Formula  Symmetry  Theory  Effective mass of electrons [m₀]
CuZn(SO3)2  P21/c  ML-r2SCAN  17.7
C12F12As2S2  P21  ML-r2SCAN+rVV10  4.5
Zn2CoO4  P4122  ML-r2SCAN+U  9.1
AgGa(IO3)4  P-1  ML-r2SCAN  1.52
Rb2LiTlCl6  Fm-3m  ML-r2SCAN+rVV10  0.50
C14H12N2NiO2  P21/c  ML-r2SCAN+rVV10  5.5
Al6ON5Cl  Cc  ML-r2SCAN+rVV10  0.39
CoZrF6·5H2O  C2  ML-r2SCAN+U+rVV10  39
Cs14Cd3AtCl19  Cm  ML-r2SCAN+rVV10  0.55
LuZrAgS2O2  P-1  ML-r2SCAN  1.22
C9H14BaNaN3O10  P-1  ML-r2SCAN+rVV10  10.7
YZn8In7Al8O32  P-1  ML-r2SCAN  0.33
Ag2AuGe2Si3P6  Cm  ML-r2SCAN  0.29
C14H24N6O12S2Ni  P-1  ML-r2SCAN+rVV10  10.4
TlLa(IO3)4  C2  ML-r2SCAN  2.23
CsTlMnBr4  P21/m  ML-r2SCAN+rVV10  0.96
Lu3Y5O12  P1  ML-r2SCAN  0.53
LiIn2AsO2  I-4m2  ML-r2SCAN+rVV10  0.132
C9H11NO3S  P21/m  ML-r2SCAN+rVV10  5.4
Rb2Pt3PaS6  Fmmm  ML-r2SCAN+rVV10  1.61
KYZnS3  Immm  ML-r2SCAN+rVV10  0.60
Cs5Ge2TeS6  P-1  ML-r2SCAN  4.5
Rb2BaSrLi2Cl8  P21/m  ML-r2SCAN+rVV10  0.55
NiTaO4  I41md  ML-r2SCAN+U  2.9